Estimates, from a fitted model

Columns: ML-estimated bandgap [eV]; ML-estimated formation enthalpy [eV/atom]; ML-estimated Debye temperature [K]
C₂BrO | 2.63 -0.13 170
Al₀.₉₄In₀.₀₆AsO₄ | 5.85 -2.26 373
Dy₃AlO₆ | 5.95 -3.82 445
Ba₂FeSi₀.₁₆Ge₁.₈₄O₇ | 2.92 -2.50 344
Li₀.₉Rb₀.₁F | 12.09 -3.18 559
lithium lutetium silicate | 7.29 -3.35 501
Ba₃Cr₃ClO₈ | 1.58 -2.67 357
SnO₁.₇Te₀.₃ | 1.95 -1.64 326
CdAg₂GeSe₃.₅S₀.₅ | 1.61 -0.36 181
Rb₃Pr₃P₃.₉Si₀.₁S₁₆ | 3.14 -1.31 227
Sr₂Ca₅TeS₆ | 3.87 -2.38 353
LiSr2AlSe4 | 3.22 -1.77 248
BaAlHSn | 0.56 -0.56 286
RbGaMo₂O₈ (Pnma, #62) | 4.00 -2.09 282
Cs₂SnI₀.₇₃Cl₅.₂₇ | 3.22 -1.68 127
BaCdGeSe₄ | 2.55 -1.07 186
Na2Bi8Se13 | 0.49 -0.44 168
Li₀.₈₆Ag₀.₁₄AlSe₂ | 3.36 -1.19 258
Sr₂GeTe₂S₂ | 1.49 -1.39 206
Fe₂MoO₆ | 1.72 -1.78 517
Li₂CaZr₀.₀₂Si₀.₉₈O₄ (I-42m, #121) | 7.39 -3.02 648
Mo0.97C0.03Se2 | 1.46 -0.77 252
RbTbZnTe₃ (Cmcm, #63) | 1.74 -1.23 157
Zn₀.₉₄Mn₀.₀₆Te | 2.30 -0.58 216
Ba₂.₈₅Sr₀.₁₅P₃I₂ | 1.71 -1.42 180
SbCdSeCl2 | 2.30 -0.81 182
Al₀.₈₅In₀.₁₅Sb (F-43m, #216) | 1.57 -0.23 274
Cs₃SiSe₃ | 3.02 -1.28 128
YBi(TaO₄)₂ | 3.50 -2.90 387
Ag₀.₉₈Ba₀.₀₂In₅Te₈ | 0.66 -0.38 162
Cd₀.₇₅In₂.₁Ag₀.₀₆K₀.₁₄Te₄ | 1.08 -0.45 155
HoH₆Se₂NO₉ (P2₁/c, #14) | 4.57 -1.25 299